| Formula | Symmetry | Theory | Result |
|---|---|---|---|
| La₂FeMgO₆ | P2₁/c | ML-r2SCAN+U | hole mass 4 m_e |
| Bi₂I₄O₁₃ | P2₁2₁2₁ | ML-r²SCAN | hole mass 6 m_e |
| FrCr₂F₇ | P2/m | ML-r2SCAN+U | hole mass 19 m_e |
| CdIr(PO₄)₂ | C2/m | ML-r²SCAN | hole mass 4 m_e |
| AcSiBO₅ | P4mm | ML-r²SCAN | hole mass 1.9 m_e |
| Cs₅KCl₆ | C2/m | ML-r2SCAN+rVV10 | hole mass 5 m_e |
| AuGaSe2 | P1 | ML-r2SCAN+rVV10 | hole mass 0.6 m_e |
| MnSb12O20 | P4122 | ML-r2SCAN, averaged at 300 K, over all directions | mean hole mass 19 mₑ |
| LaGdO3 | Imma | ML-r2SCAN+U | hole mass 1.6 m_e |
| Sb(TeO3)Cl | Pnma | ML-r2SCAN+rVV10 | hole mass 3.1 m_e |
| NaNbO3 | C2/c | ML-r²SCAN | hole mass 6 m_e |
| C₂₀H₂₆O₁₆Zn₂ | P1̄ | ML-r2SCAN+rVV10 | hole mass 7 m_e |
| LiPbTeS | C2/m | ML-HSE06 with spin-orbit coupling where it matters, averaged at 300 K, over all directions | mean hole mass in HSE06 0.4 mₑ |
| Rb₅H₃Cl₂ | C2/m | ML-r2SCAN+rVV10 | hole mass 8 m_e |
| BiSnO(BO₃) | Im3̄ | ML-r²SCAN | hole mass 1.4 m_e |
| CsTlCl₂ | P4/nmm | ML-r2SCAN+rVV10 | hole mass 0.7 m_e |